# Surrogate-model predictions for possibly hypothetical materials (not first-principles results)

A dilute solid solution of molybdenum in Zn (Fm-3m) was studied in ML-DFT-r2SCAN, where its impurity solution energy relative to its pure element equals 1.2 eV.
A dilute In solute in Cu (Fm-3m) was studied in ML-DFT-r2SCAN, where its impurity solution energy relative to its pure element equals 0.4 eV.
A dilute solid solution of niobium in Al (P63/mmc) was studied in ML-DFT-r2SCAN, where its impurity solution energy relative to its pure element equals -1.0 eV.
A dilute solid solution of germanium in Rh was studied in ML-DFT-r2SCAN, where its impurity solution energy relative to its pure element equals -0.8 eV.
Within ML-DFT-r2SCAN, a dilute solid solution of gallium in Mn (P63/mmc) is found to have an impurity solution energy relative to its pure element of -0.6 eV.
A dilute solid solution of aluminum in Pd was studied in ML-DFT-r2SCAN, where its impurity solution energy relative to its pure element equals -2.7 eV.
Within ML-DFT-r2SCAN, a dilute solid solution of magnesium in alpha-Cr is found to have an impurity solution energy relative to its pure element of 1.3 eV.
A dilute solid solution of aluminum in Sn (I41/amd) was studied in ML-DFT-r2SCAN, where its impurity solution energy relative to its pure element equals 0.4 eV.